## Al6O (No. 63)
ML-r2SCAN results
electron polaron stabilization energy: 38 meV

## Au2C3N2 (No. 220)
ML-r2SCAN results
electron polaron stabilization energy: 10 meV

## Ba11Al14O32 (C2)
ML-r2SCAN results
electron polaron stabilization energy: 156 meV

## Th(CN2)2 (No. 60)
ML-r2SCAN results
electron polaron stabilization energy: 204 meV

## Na4Ba3Ge2N6 (No. 12)
ML-r2SCAN results
electron polaron stabilization energy: 64 meV

## Sn2SiO6 (No. 15)
ML-r2SCAN results
electron polaron stabilization energy: 118 meV

## Na9Ta4Zn8Sb3O30 (No. 12)
ML-r2SCAN results
electron polaron stabilization energy: 144 meV

## SrLu2O4 (No. 227)
ML-r2SCAN results
electron polaron stabilization energy: 122 meV